Predictions of a model fitted to DFT (not first-principles results):

formula & symmetry & theory & shear modulus [GPa] \\
\hline
CrSe3 & P21/c & ML-r2SCAN+rVV10 & 18 \\